Compound, Space group, Method, Distance to the next valence band of its spin [eV]
Na₃Cd₂OsO₆, No. 12, ML-r²SCAN, 0.08
Co2Mn3Fe(AsO4)6, P1, ML-r2SCAN+U, 0.22
V₂MoO₅, No. 63, ML-r2SCAN+U, 0.02
NpBr₃ (neptunium tribromide), No. 176, ML-r2SCAN+rVV10, 0.00
MnBrF, No. 62, ML-r2SCAN+rVV10, 0.01
Ba₂CoNbO₆, No. 2, ML-r2SCAN+U, 0.01
ScInCrF6, C2, ML-r2SCAN+U, 0.80
C₁₈H₃₈F₄CrO₄Zn₂, No. 2, ML-r2SCAN+rVV10, 0.84
Ti₃Cr₃Bi₂O₁₆, No. 1, ML-r2SCAN+U, 0.09
NiMoO₄ (nickel molybdate), No. 115, ML-r2SCAN+U, 0.03
RbNa₂MnF₆, No. 1, ML-r2SCAN+U+rVV10, 1.42
KFe2PdSe8, Cm, ML-r2SCAN+U+rVV10, 0.13
Tl₈Cr₅Ni₅O₂₀, No. 2, ML-r2SCAN+U, 0.05
Na₂CoBr₄, No. 121, ML-r2SCAN+U+rVV10, 0.02
ZnPuO₄, No. 30, ML-r²SCAN, 0.18
C6H8Br2CuO2, C2/m, ML-r2SCAN+rVV10, 0.02
Tl₂RbVF₆, No. 166, ML-r2SCAN+U, 0.01
UTiO₅, No. 54, ML-r2SCAN+U, 0.01
Sr₄Mn₃O₁₀, No. 64, ML-r2SCAN+U, 0.00
BaCuF₆, No. 12, ML-r²SCAN, 0.56
Rb₂RhNp₃O₁₂, No. 2, ML-r²SCAN, 0.12
BaCu(TeO₃)₂, No. 15, ML-r²SCAN, 0.00
Ra₂EuV₂O₈, No. 166, ML-r²SCAN, 0.00
BaYRu₂O₈, No. 5, ML-r2SCAN+U, 0.12
CuCdF₄, No. 2, ML-r2SCAN+U, 0.04
BiNiSc2O6, R3, ML-r2SCAN+U, 0.86
Mn₃Cr₃Ti₂O₁₆, No. 1, ML-r2SCAN+U, 0.07
CaCrSi4O10, P4/ncc, ML-r2SCAN+U, 0.00
MnAsO3, Pnma, ML-r2SCAN+U, 0.00
Cs₂Mn₂S₃, No. 15, ML-r²SCAN, 0.00
CuMn2F6, P42/mnm, ML-r2SCAN+U, 0.01
Co₂Mn₃Al(PO₄)₆, No. 1, ML-r2SCAN+U, 0.29